Output of a DFT surrogate for materials that may not exist (not simulated directly)

[ML-r2SCAN] TiFe2SiC [#216]: bulk modulus K = 220 GPa